Estimated by a model fitted to DFT

Pnma IrSi(011) on Pna21 CdP2(100) by ML-r²SCAN+rVV10 (remark: this method failed a lab check: work of separation) → work of separation W_sep 1.55 J m⁻²
P4/mbm YB4(001) on I-42m Zr3GeO8(001) by ML-r²SCAN+rVV10 (remark: this method failed a lab check: work of separation) → work of separation W_sep 3.42 J m⁻²
R-3c Cr2O3(01-12) covered by Pnma Co2Si(001) by ML-r²SCAN+rVV10 (remark: this method failed a lab check: work of separation) → work of separation W_sep 1.99 J m⁻²
R-3m PdCoO2(01-12) covered by P63/mmc Ru2B3(10-10) by ML-r²SCAN+rVV10 → work of separation W_sep 3.4 J m⁻²
P-3m1 ZrS2(0001) covered by Cmcm HfGe2(010) by ML-r²SCAN+rVV10 (remark: this method failed a lab check: work of separation) → work of separation W_sep 1.19 J m⁻²
P63/mmc C(0001) on P-62m CaAgP(10-10) by ML-r²SCAN+rVV10 (remark: this method failed a lab check: work of separation) → work of separation W_sep 0.44 J m⁻²
Ca(001)/Ta2Si(112) stack by ML-r²SCAN+rVV10 (remark: this method has passed no lab check, and failed one on pairs that react) → work of separation W_sep 2.18 J m⁻²
Fd-3m Fe3O4(100) on P63/mmc NiAs(10-10) by ML-r²SCAN+rVV10 → work of separation W_sep 1.34 J m⁻²
Pm-3m SmRh(100) on P63/m Nb3Se4(10-10) by ML-r²SCAN+rVV10 → work of separation W_sep 2.46 J m⁻²
R-3c Ga2O3(01-12) covered by Pm-3m MgAu(100) by ML-r²SCAN+rVV10 (remark: this method failed a lab check: work of separation) → work of separation W_sep 2.06 J m⁻²
I4/mcm Co2B(101) covered by Fm-3m TiN(100) by ML-r²SCAN+rVV10 → work of separation W_sep 2.43 J m⁻²
Fm-3m Ni(100) covered by Fm-3m Al(100) by ML-r²SCAN+rVV10 → work of separation W_sep 4.76 J m⁻²
Fm-3m AcH2(111) covered by Pm-3m TiRu(110) by ML-r²SCAN+rVV10 → work of separation W_sep 2.25 J m⁻²
Fm-3m CoSi2(110) covered by Pm-3m MgAu(110) by ML-r²SCAN+rVV10 → work of separation W_sep 2.27 J m⁻²
P212121 As2O5(100) covered by Pm-3m AuZn(100) by ML-r²SCAN+rVV10 (remark: this method failed a lab check: work of separation) → work of separation W_sep 2.63 J m⁻²
P-4m2 AlInAs2(100) [zincblende (110)] covered by P21/m HfS3(001) by ML-r²SCAN+rVV10 → work of separation W_sep 0.22 J m⁻²